Neural-network predictions (not simulated directly)

formula  functional  remark  result
SrHfO3/KTaO3 on SrSnO3(001)  an ML model of a dielectric-dependent hybrid+SOC  this method failed a lab check  ΔE$_{c}$ (KTaO$_{3}$ relative to SrHfO$_{3}$) -2.4 eV
β-Al$_{0.75}$In$_{0.5}$Ga$_{0.75}$O$_{3}$/β-Al$_{1.25}$In$_{0.5}$Ga$_{0.25}$O$_{3}$, strained to β-Al$_{1.25}$Ga$_{0.75}$O$_{3}$ (010)  an ML model of a dielectric-dependent hybrid+SOC  this method failed a lab check  ΔE$_{c}$ (β-Al$_{1.25}$In$_{0.5}$Ga$_{0.25}$O$_{3}$ relative to β-Al$_{0.75}$In$_{0.5}$Ga$_{0.75}$O$_{3}$) 0.5 eV
potassium niobate/sodium tantalate, strained to LaAl$_{0.75}$Ga$_{0.25}$O$_{3}$ (001)  an ML model of a dielectric-dependent hybrid+SOC  this method failed a lab check  ΔE$_{c}$ (NaTaO$_{3}$ relative to KNbO$_{3}$) 1.2 eV
K$_{0.5}$Na$_{0.5}$SbO$_{3}$/strontium titanate, strained to GdScO$_{3}$ (001)  an ML model of a dielectric-dependent hybrid+SOC  this method failed a lab check  ΔE$_{c}$ (SrTiO$_{3}$ relative to K$_{0.5}$Na$_{0.5}$SbO$_{3}$) 2.1 eV
β-Al$_{0.25}$In$_{0.5}$Ga$_{1.25}$O$_{3}$/β-(Al$_{0.375}$Ga$_{0.625}$)$_{2}$O$_{3}$, strained to β-In$_{0.25}$Ga$_{1.75}$O$_{3}$ (010)  an ML model of a dielectric-dependent hybrid+SOC  this method failed a lab check  ΔE$_{c}$ (β-Al$_{0.75}$Ga$_{1.25}$O$_{3}$ relative to β-Al$_{0.25}$In$_{0.5}$Ga$_{1.25}$O$_{3}$) 0.9 eV
Sr$_{0.5}$Ca$_{0.5}$Zr$_{0.75}$Hf$_{0.25}$O$_{3}$/calcium stannate, strained to Ba$_{0.5}$Pb$_{0.5}$TiO$_{3}$ (001)  an ML model of a dielectric-dependent hybrid+SOC  this method failed a lab check  ΔE$_{c}$ (CaSnO$_{3}$ relative to Sr$_{0.5}$Ca$_{0.5}$Zr$_{0.75}$Hf$_{0.25}$O$_{3}$) -1.5 eV
lead titanate/Ba$_{0.5}$Sr$_{0.5}$TiO$_{3}$, strained to GdScO$_{3}$ (001)  an ML model of a dielectric-dependent hybrid+SOC  this method failed a lab check  ΔE$_{c}$ (Ba$_{0.5}$Sr$_{0.5}$TiO$_{3}$ relative to PbTiO$_{3}$) 0.0 eV
β-(Al$_{0.625}$Ga$_{0.375}$)$_{2}$O$_{3}$/β-(Al$_{0.375}$Ga$_{0.625}$)$_{2}$O$_{3}$, strained to β-Al$_{0.5}$In$_{0.25}$Ga$_{1.25}$O$_{3}$ (−201)  an ML model of a dielectric-dependent hybrid+SOC  this method failed a lab check  ΔE$_{c}$ (β-Al$_{0.75}$Ga$_{1.25}$O$_{3}$ relative to β-Al$_{1.25}$Ga$_{0.75}$O$_{3}$) -0.4 eV
strontium titanate/Ba$_{0.5}$Sr$_{0.5}$Sn$_{0.75}$Ge$_{0.25}$O$_{3}$, strained to BiScO$_{3}$ (001)  an ML model of a dielectric-dependent hybrid+SOC  this method failed a lab check  ΔE$_{c}$ (Ba$_{0.5}$Sr$_{0.5}$Sn$_{0.75}$Ge$_{0.25}$O$_{3}$ relative to SrTiO$_{3}$) -0.8 eV
LaAl0.25In0.75O3/Ba0.5Sr0.5Sn0.5Ti0.5O3 on LaAl0.75In0.25O3(001)  an ML model of a dielectric-dependent hybrid+SOC  this method failed a lab check  ΔE$_{c}$ (Ba$_{0.5}$Sr$_{0.5}$Sn$_{0.5}$Ti$_{0.5}$O$_{3}$ relative to LaAl$_{0.25}$In$_{0.75}$O$_{3}$) -0.7 eV
strontium germanate/yttrium orthoaluminate, strained to SrTiO$_{3}$ (001)  an ML model of a dielectric-dependent hybrid+SOC  this method failed a lab check  ΔE$_{c}$ (YAlO$_{3}$ relative to SrGeO$_{3}$) 3.9 eV
β-(Al$_{0.375}$Ga$_{0.625}$)$_{2}$O$_{3}$/β-Al$_{1.5}$In$_{0.25}$Ga$_{0.25}$O$_{3}$, strained to β-In$_{0.25}$Ga$_{1.75}$O$_{3}$ (010)  an ML model of a dielectric-dependent hybrid+SOC  this method failed a lab check  ΔE$_{c}$ (β-Al$_{1.5}$In$_{0.25}$Ga$_{0.25}$O$_{3}$ relative to β-Al$_{0.75}$Ga$_{1.25}$O$_{3}$) 0.2 eV
silver tantalate/LaAl$_{0.5}$Sc$_{0.5}$O$_{3}$, strained to AgTaO$_{3}$ (001)  an ML model of a dielectric-dependent hybrid+SOC  this method failed a lab check  ΔE$_{c}$ (LaAl$_{0.5}$Sc$_{0.5}$O$_{3}$ relative to AgTaO$_{3}$) 2.4 eV
Sr$_{0.5}$Pb$_{0.5}$Sn$_{0.5}$Ti$_{0.5}$O$_{3}$/CaHf$_{0.75}$Ge$_{0.25}$O$_{3}$, strained to LaGaO$_{3}$ (001)  an ML model of a dielectric-dependent hybrid+SOC  this method failed a lab check  ΔE$_{c}$ (CaHf$_{0.75}$Ge$_{0.25}$O$_{3}$ relative to Sr$_{0.5}$Pb$_{0.5}$Sn$_{0.5}$Ti$_{0.5}$O$_{3}$) 1.8 eV
β-(Al$_{0.375}$Ga$_{0.625}$)$_{2}$O$_{3}$/β-Al$_{1.25}$In$_{0.5}$Ga$_{0.25}$O$_{3}$, strained to β-Al$_{0.75}$Ga$_{1.25}$O$_{3}$ (001)  an ML model of a dielectric-dependent hybrid+SOC  this method failed a lab check  ΔE$_{c}$ (β-Al$_{1.25}$In$_{0.5}$Ga$_{0.25}$O$_{3}$ relative to β-Al$_{0.75}$Ga$_{1.25}$O$_{3}$) -0.3 eV
BaHf$_{0.75}$Ti$_{0.25}$O$_{3}$/Ba$_{0.5}$Pb$_{0.5}$HfO$_{3}$, strained to KTaO$_{3}$ (001)  an ML model of a dielectric-dependent hybrid+SOC  this method failed a lab check  ΔE$_{c}$ (Ba$_{0.5}$Pb$_{0.5}$HfO$_{3}$ relative to BaHf$_{0.75}$Ti$_{0.25}$O$_{3}$) 0.1 eV
SrTiO3/KTa0.75Nb0.25O3 on SrTiO3(001)  an ML model of a dielectric-dependent hybrid+SOC  this method failed a lab check  ΔE$_{c}$ (KTa$_{0.75}$Nb$_{0.25}$O$_{3}$ relative to SrTiO$_{3}$) -0.3 eV
barium zirconate/strontium titanate, strained to Ba$_{0.5}$Pb$_{0.5}$TiO$_{3}$ (001)  an ML model of a dielectric-dependent hybrid+SOC  this method failed a lab check  ΔE$_{c}$ (SrTiO$_{3}$ relative to BaZrO$_{3}$) -1.2 eV
Ba$_{0.5}$Ca$_{0.5}$Zr$_{0.75}$Ge$_{0.25}$O$_{3}$/KTa$_{0.5}$Nb$_{0.5}$O$_{3}$, strained to NdGaO$_{3}$ (001)  an ML model of a dielectric-dependent hybrid+SOC  this method failed a lab check  ΔE$_{c}$ (KTa$_{0.5}$Nb$_{0.5}$O$_{3}$ relative to Ba$_{0.5}$Ca$_{0.5}$Zr$_{0.75}$Ge$_{0.25}$O$_{3}$) -2.3 eV
La$_{0.5}$Bi$_{0.5}$ScO$_{3}$/KNb$_{0.75}$Sb$_{0.25}$O$_{3}$, strained to LaScO$_{3}$ (001)  an ML model of a dielectric-dependent hybrid+SOC  this method failed a lab check  ΔE$_{c}$ (KNb$_{0.75}$Sb$_{0.25}$O$_{3}$ relative to La$_{0.5}$Bi$_{0.5}$ScO$_{3}$) -1.6 eV
β-(In$_{0.125}$Ga$_{0.875}$)$_{2}$O$_{3}$/β-(Al$_{0.625}$Ga$_{0.375}$)$_{2}$O$_{3}$, strained to β-Al$_{1.25}$In$_{0.5}$Ga$_{0.25}$O$_{3}$ (010)  an ML model of a dielectric-dependent hybrid+SOC  this method failed a lab check  ΔE$_{c}$ (β-Al$_{1.25}$Ga$_{0.75}$O$_{3}$ relative to β-In$_{0.25}$Ga$_{1.75}$O$_{3}$) 1.5 eV
β-AlIn0.25Ga0.75O3/β-Al1.5Ga0.5O3 on β-Al1.5In0.5O3(001)  an ML model of a dielectric-dependent hybrid+SOC  this method failed a lab check  ΔE$_{c}$ (β-Al$_{1.5}$Ga$_{0.5}$O$_{3}$ relative to β-AlIn$_{0.25}$Ga$_{0.75}$O$_{3}$) 0.7 eV
calcium stannate/lead metastannate, strained to GdScO$_{3}$ (001)  an ML model of a dielectric-dependent hybrid+SOC  this method failed a lab check  ΔE$_{c}$ (PbSnO$_{3}$ relative to CaSnO$_{3}$) -0.5 eV
yttrium indium oxide/silver niobate, strained to SrTiO$_{3}$ (001)  an ML model of a dielectric-dependent hybrid+SOC  this method failed a lab check  ΔE$_{c}$ (AgNbO$_{3}$ relative to YInO$_{3}$) -2.1 eV
SrZr$_{0.25}$Hf$_{0.75}$O$_{3}$/lanthanum aluminate, strained to KTaO$_{3}$ (001)  an ML model of a dielectric-dependent hybrid+SOC  this method failed a lab check  ΔE$_{c}$ (LaAlO$_{3}$ relative to SrZr$_{0.25}$Hf$_{0.75}$O$_{3}$) -0.5 eV
strontium zirconate/Sr$_{0.5}$Pb$_{0.5}$Hf$_{0.75}$Ti$_{0.25}$O$_{3}$, strained to LaInO$_{3}$ (001)  an ML model of a dielectric-dependent hybrid+SOC  this method failed a lab check  ΔE$_{c}$ (Sr$_{0.5}$Pb$_{0.5}$Hf$_{0.75}$Ti$_{0.25}$O$_{3}$ relative to SrZrO$_{3}$) -1.0 eV
CaSnO3/Ba0.5Pb0.5HfO3 on KTaO3(001)  an ML model of a dielectric-dependent hybrid+SOC  this method failed a lab check  ΔE$_{c}$ (Ba$_{0.5}$Pb$_{0.5}$HfO$_{3}$ relative to CaSnO$_{3}$) 0.3 eV
K0.5Ag0.5TaO3/LaGa0.5Sc0.5O3 on PbSnO3(001)  an ML model of a dielectric-dependent hybrid+SOC  this method failed a lab check  ΔE$_{c}$ (LaGa$_{0.5}$Sc$_{0.5}$O$_{3}$ relative to K$_{0.5}$Ag$_{0.5}$TaO$_{3}$) 2.6 eV
β-(Al$_{0.75}$In$_{0.25}$)$_{2}$O$_{3}$/β-(Al$_{0.25}$Ga$_{0.75}$)$_{2}$O$_{3}$, strained to β-Al$_{1.5}$In$_{0.25}$Ga$_{0.25}$O$_{3}$ (010)  an ML model of a dielectric-dependent hybrid+SOC  this method failed a lab check  ΔE$_{c}$ (β-Al$_{0.5}$Ga$_{1.5}$O$_{3}$ relative to β-Al$_{1.5}$In$_{0.5}$O$_{3}$) -0.3 eV
sodium tantalate/Sr$_{0.5}$Pb$_{0.5}$ZrO$_{3}$, strained to KTaO$_{3}$ (001)  an ML model of a dielectric-dependent hybrid+SOC  this method failed a lab check  ΔE$_{c}$ (Sr$_{0.5}$Pb$_{0.5}$ZrO$_{3}$ relative to NaTaO$_{3}$) 1.0 eV
PbTiO3/BaSn0.25Ti0.75O3 on GdScO3(001)  an ML model of a dielectric-dependent hybrid+SOC  this method failed a lab check  ΔE$_{c}$ (BaSn$_{0.25}$Ti$_{0.75}$O$_{3}$ relative to PbTiO$_{3}$) 0.0 eV
Sr$_{0.5}$Ca$_{0.5}$HfO$_{3}$/lead hafnate, strained to SrTiO$_{3}$ (001)  an ML model of a dielectric-dependent hybrid+SOC  this method failed a lab check  ΔE$_{c}$ (PbHfO$_{3}$ relative to Sr$_{0.5}$Ca$_{0.5}$HfO$_{3}$) -2.2 eV